ML-HSE gives a H dopant on a Se site in Ag2 La2 O2 Se1 Te1 (P4mm, #99) (remark: further charges may be stable) a transition level ε(0/1−) measured from the VBM of 1.18 eV.